Estimated by a model fitted to DFT

We ran ML-predicted r²SCAN+rVV10 on a CoGa(110) (Pm3̄m)/RbErS₂(0001) (R3̄m) junction (remark: this method failed a lab check: work of separation) and found that its work of separation (WoS) is 0.33 J/m^2.